A fitted model's guesses for known or invented materials (not calculations)

With ML-DFT-r2SCAN, we obtain for Al2As2Ga2O9 (Pbam) a mh* of 4.4 m0.

With ML-r2SCAN+U, we obtain for Cu4Ge4MoO14Pb (Cmcm) a mh* of 10.4 m0.